Rough figures, taken from calculations and perturbed at random

We ran approximate HSE06 on Si on La's site next to Si on La's site in hexagonal La2O3 (P-3m1) and found that its thermodynamic charge transition level (+2/0) from the valence band is 4.41 eV.

We ran approximate HSE06 on Cl at a C site paired with an extra, interstitial H atom in 4H-SiC (remark: Cl_C–H_i(+4) may not be converged) and found that its ε(+4/+2) − E_V is -0.03 eV.

We ran approximate HSE06 on an empty Al lattice site adjacent to the As monovacancy in zinc-blende AlAs and found that its 0/-2 thermodynamic level (from VBM) is 0.82 eV.

When an empty Si lattice site next to P on the Si sublattice in zircon, ZrSiO4 is calculated with approximate HSE06 (remark: the host may rearrange around P_Si–v_Si(+3); P_Si–v_Si(+3) has rearranged away from the named sites; the host may rearrange around P_Si–v_Si(+2); P_Si–v_Si can rearrange into a lower defect; a lower state of P_Si–v_Si(+2) may be missing; a lower state of P_Si–v_Si(+3) may be missing), the (+3/+2) level measured from the valence band maximum is 0.36 eV.

We ran approximate HSE06 on a complex of C on the O site and Sr on the Hf site in HfO2 (Pca21) and found that its transition level above valence band (-3/-4) is 3.93 eV.

We ran approximate HSE06 on a vacancy on the Al sublattice next to Ga substituting for Al in α-Al2O3 (R-3c) (remark: Ga_Al–v_Al(+2) can rearrange into a lower defect; Ga_Al–v_Al(+1) can rearrange into a lower defect; Ga_Al–v_Al can rearrange into a lower defect) and found that its location of ε(+2/+1) above the valence band edge is 1.07 eV.

We ran approximate HSE06 on O at a site normally held by N adjacent to a vacancy on the B sublattice in h-BN (P63/mmc) and found that its -1/-2 ionization level above the VBM is 3.86 eV.

When the V_Sc-H_i pair in cubic Sc2O3 (Ia-3) is calculated with approximate HSE06, the transition level above valence band (-2/-4) is 5.16 eV.